Surrogate-model predictions

| Compound | Method | Remark | Work of separation [J/m²] |
|---|---|---|---|
| cubic Li2Se(110) covered by hexagonal NbN(10-10) | estimated r2SCAN+rVV10 | this method failed a lab check: work of separation | 0.69 |